# Neural-network predictions for materials that may not exist (not simulated directly)

[ML-HSE06+SOC] junction between In0.1875Al0.125Ga0.6875As and In0.5625Al0.1875Ga0.25As on GaSb(001) (remark: this method failed a lab check): VBM of the first layer relative to the second layer = 0.18 eV
[ML-r2SCAN+rVV10 with HSE06 band edges] monoclinic Li2P2S6 in C2/m, Li-on-P antisite defect (Li_P), at the allowed chemical potentials that minimize its formation energy (remark: further charges may be stable): E_form (EF at midgap) = 1.89 eV
[ML-r2SCAN+rVV10 with HSE06 band edges] I-42d CuGaSe2(103) on Pmn21 Te2SO7(010): VBM of the film relative to the substrate = 3.94 eV
[ML-r2SCAN] cubic LiInS2 (110) in Fd-3m: surface energy = 0.52 J m-2